Estimates for ideal, clean interfaces

hexagonal Be(10-11)/B2 TiRe(100) stack by surrogate r2SCAN+rVV10 → interfacial work of separation 4.99 J/m2
tetragonal PbClF(001)/tetragonal Bi2O2Se(101) stack by surrogate r2SCAN+rVV10 → interfacial work of separation 0.28 J/m2
cubic Cu3TaSe4(100)/orthorhombic SrBi2Ta2O9(100) stack by surrogate r2SCAN+rVV10 → interfacial work of separation 0.63 J/m2
cubic Ge(111)/rhombohedral La2GeI2(0001) stack by surrogate r2SCAN+rVV10 → interfacial work of separation 0.27 J/m2
L21 Co2MnSn(100)/half-Heusler ZrCoBi(100) stack by surrogate r2SCAN+rVV10 (remark: this method failed a lab check: work of separation) → interfacial work of separation 3.5 J/m2
fcc Au(100)/monoclinic TaSe3(001) stack by surrogate r2SCAN+rVV10 → interfacial work of separation 1.06 J/m2
cubic PdCu3(110)/tetragonal Sn(110) stack by surrogate r2SCAN+rVV10 → interfacial work of separation 2.67 J/m2
rhombohedral SrCN2(01-12)/cubic Si(100) stack by surrogate r2SCAN+rVV10 → interfacial work of separation 1.03 J/m2
hexagonal YCu5(0001)/rhombohedral GaF3(0001) stack by surrogate r2SCAN+rVV10 (remark: this method failed a lab check: work of separation) → interfacial work of separation 2.89 J/m2
cubic YZn(100)/rhombohedral KLaTe2(10-11) stack by surrogate r2SCAN+rVV10 (remark: this method failed a lab check: work of separation) → interfacial work of separation 0.85 J/m2
tetragonal BaNb7O9(001)/hexagonal LaSeF(10-14) stack by surrogate r2SCAN+rVV10 (remark: this method failed a lab check: work of separation) → interfacial work of separation 1.04 J/m2
orthorhombic PtGe2(101)/orthorhombic V6Si5(110) stack by surrogate r2SCAN+rVV10 → interfacial work of separation 2.7 J/m2
hexagonal Tb(10-11)/α-W(100) stack by surrogate r2SCAN+rVV10 → interfacial work of separation 4.08 J/m2
zircon-type TbPO4(100)/rhombohedral NaHoS2(0001) stack by surrogate r2SCAN+rVV10 → interfacial work of separation 0.46 J/m2
hexagonal NbN(10-10)/monoclinic HfZrO4(001) [ferroelectric hafnia (100)] stack by surrogate r2SCAN+rVV10 (remark: this method failed a lab check: work of separation) → interfacial work of separation 0.91 J/m2
hexagonal Re(0001)/cubic BP(111)B stack by surrogate r2SCAN+rVV10 (remark: this method failed a lab check: work of separation) → interfacial work of separation 3.31 J/m2
cubic NbO(100)/CsCl-type SmRh(111) stack by surrogate r2SCAN+rVV10 → interfacial work of separation 3.54 J/m2
monoclinic Nb6C5(11-1)/fcc Au(100) stack by surrogate r2SCAN+rVV10 → interfacial work of separation 3.15 J/m2
orthorhombic Ca2Ge(100)/tetragonal BaZrN2(001) stack by surrogate r2SCAN+rVV10 → interfacial work of separation 1.14 J/m2
Pb(111)–IrO2(110) interface by surrogate r2SCAN+rVV10 (remark: this method has passed no lab check, and failed one on pairs that react) → interfacial work of separation 1.77 J/m2
hexagonal ScB2(10-11)/cubic Si(110) stack by surrogate r2SCAN+rVV10 (remark: this method failed a lab check: work of separation) → interfacial work of separation 2.67 J/m2
cubic SiC2N4(100)/cubic NaF(100) stack by surrogate r2SCAN+rVV10 → interfacial work of separation 0.17 J/m2
tetragonal CrO2(101)/antifluorite Be2C(111) stack by surrogate r2SCAN+rVV10 (remark: this method failed a lab check: work of separation) → interfacial work of separation 2.53 J/m2
cubic BN(110)/orthorhombic ZnSiN2(010) stack by surrogate r2SCAN+rVV10 → interfacial work of separation 1.13 J/m2